This document contains no calculations or measurements, only machine-learned estimates of what each named method would give. Some random noise has been added.

If surrogate HSE06 is used for a dopant-vacancy complex of composition In2Zn2V in Ge, the resulting total binding energy (energy released on assembling the neutral cluster from isolated neutral defects) is 3.9 eV.
Modelling the interface between Na(110) and Al2O3(0001) (corundum structure) containing F at an areal density of 8.2 nm^-2 (remark: not checked against measurements) with surrogate r2SCAN, one finds that the interfacial work of separation (both surfaces relaxed, impurity retained by the one that binds it more strongly) is about 1.6 J/m².
Q: What is the surrogate HSE06 binding energy for hafnon, HfSiO4 with Co on the Si sublattice sitting right next to N on the O sublattice (remark: all defects neutral)? A: 1.9 eV.
Surrogate HSE06 predicts the binding energy for InP (F-43m) containing the Pd interstitial and the H_P substitutional defect as nearest neighbours (remark: all defects neutral) to be about 2.04 eV.
For Na on the Si sublattice and substitutional B on the Si site in adjacent positions in the SiGe, ordered as zinc blende (the real alloy is random) lattice, the defect binding energy (pair and separate parts all uncharged, positive means bound) at the surrogate HSE06 level of theory is 1.1 eV.
The table lists the surrogate r2SCAN relaxed work of separation (impurity left on the energetically preferred surface) for the In(101)/Co2Si-type Ni2Si(210) stack with O at a dose of 8.9e14 cm^-2 between the layers (remark: not checked against measurements) as about 1.4 J/m².
Checked the surrogate r2SCAN segregation energy (minimum dopant energy over interface sites minus its energy within the semiconductor) for Al on a host lattice site at an interface site in the HfGe (FeB type)/Si(111) stack (remark: an idealized interface) and got about -1.49 eV.
For Re substituting for Hf and the C-on-O substitution on neighbouring sites in HfO2 (Pca21), surrogate HSE06 gives the complex binding energy (sum of the two neutral formation energies minus that of the neutral pair) as about 2.9 eV.
Note on interstitial Mn next to Fe at an interstitial site in rutile TiO2: binding energy (cost of moving the two defects far apart, all species neutral) with surrogate HSE06 is about -0.06 eV.
The solute segregation energy (energy with the dopant at its preferred interface site less that with it in the semiconductor) that surrogate r2SCAN assigns to the Zn_i defect at the interface of Si(001) with an overlayer of amorphous Sc0.9Al0.1O1.5 (remark: an idealized interface; a learned potential made the glass) is -2.3 eV.
For a pair of adjacent defects in bixbyite Sc2O3 comprising Ta substituting for Sc and the Ge-on-Sc substitution, the neutral-state binding energy expected from surrogate HSE06 is 0.4 eV.
Modelling the S_i defect and an extra Mn atom between lattice sites side by side in orthorhombic Si2N2O (remark: all defects neutral) with surrogate HSE06, one finds that the defect-defect binding energy is 4.5 eV.
[surrogate r2SCAN+rVV10] The work of separation after relaxation for Pt(001) on IrO2(110) (rutile structure) with 1.0e15 atoms/cm² of S where the two meet (remark: this method has passed no lab check, and failed one on pairs that react) is 1.29 J/m2.
The surrogate HSE06 value of the interstitial trapping energy (energy before capture minus energy after, neutral charge states throughout) for interstitial Mo bound to the vacancy-centred SbV cluster in Ge (Fd-3m) is 2.54 eV.
